These calculated values have been blurred a little, so none is exact.

For the upper bound on the migration barrier (in all three dimensions) of chromium interstitial migration in germanium(IV) oxide (P3121, α-quartz, doubly positive, unpaired electrons: 4), approximate r2SCAN meta-GGA yields 1.50 eV.
In the case of O in Co at 750 K, the free energy of segregation to grain boundaries from approximate r2SCAN meta-GGA is -0.89 eV.
Turning to a pair made of an aluminum-for-magnesium substitution and a scandium-for-magnesium substitution in magnesium monoxide (Fm-3m), the approximate HSE06 hybrid DFT binding energy (positive if they attract) (Fermi level at the valence band's top) amounts to about -0.4 eV.
What does approximate HSE06 hybrid DFT give for the binding energy (positive if they attract) (between neutral defects) of a pair made of a silver-for-zinc substitution and an indium-for-zinc substitution in wurtzite zinc monoxide? about 1.68 eV.
For reference, the approximate HSE06 hybrid DFT segregation energy (from the interior of Si) for In in place of Ge or Si at the interface of Si0.75Ge0.25 on Si(001) (1.69×10¹⁴ per cm²) (remark: the alloy is an ordered stand-in) is -0.15 eV.
For reference, the approximate HSE06 hybrid DFT binding energy (positive if they attract) (between neutral defects) for a pair made of a carbon-for-oxygen substitution and a sulfur-for-oxygen substitution in beta-gallium sesquioxide (C2/m) is 1.38 eV.
Result for silicon sitting on aluminum or gallium sites where the Al0.25Ga0.75As layer meets the underlying GaAs(001) (1.56 × 10¹⁴ atoms per square centimeter), approximate r2SCAN meta-GGA level, segregation energy (from the interior of GaAs): about -0.07 eV.
System: a pair made of a carbon-for-oxygen substitution and a tantalum-for-hafnium substitution in hafnium zirconate (Pc, alloy in an ordered configuration); functional: approximate HSE06 hybrid DFT; metastable transition level above valence band (+6/+5): 1.80 eV.
Using approximate r2SCAN+rVV10, we find that the work of separation for Pnma PtSi(101) on Ia-3 La2O3(110) (remark: this method failed a lab check: work of separation) is about 1.2 J/m².
